ML-r2SCAN+U gives Ca2Al2GaFeO8 (P-1) a predicted change in the smallest direct energy gap per unit volumetric strain of 0.0 eV.
ML-DFT-r2SCAN gives Sr3Ce3Si3Ni6Sn10 (Cm) an ε″ (interband, 1.5 eV) of 21.